A fitted model's guesses for real and hypothetical materials (not simulated directly).

We ran ML-r²SCAN on Ba2F6Mg [Cmce] (remark: without LO-TO splitting) and found that its highest-frequency Γ mode without LO–TO splitting is 534 cm^-1.

When Ca5S3Sn3Te5 [P2_1/c] is calculated with ML-r²SCAN (remark: without LO-TO splitting), the highest-frequency Γ mode without LO–TO splitting is 288 cm^-1.

We ran ML-r²SCAN on Ca2LaTaO6 [Pc] (remark: without LO-TO splitting) and found that its highest-frequency Γ mode without LO–TO splitting is 756 cm^-1.

When Li4Fe2Pd3O10 [C2/c] is calculated with ML-r²SCAN+U (remark: without LO-TO splitting), the highest-frequency Γ mode without LO–TO splitting is 611 cm^-1.